Formula & Method & Electron barrier [eV] \\
\hline
CuAu(101) on BeAl$_2$O$_4$(101) (olivine structure) & ML-r2SCAN+rVV10 with HSE06 band edges & 4.99 \\
Pb(111) on WO$_3$(001) (monoclinic tungsten trioxide structure) & ML-r2SCAN+rVV10 with HSE06 band edges & 0.28 \\
Ru(0001) on CaF$_2$(111) (fluorite structure) & ML-r2SCAN+rVV10 with HSE06 band edges & 3.82 \\
Ru(0001) on C(110) (diamond structure) & ML-r2SCAN+rVV10 with HSE06 band edges & 4.21 \\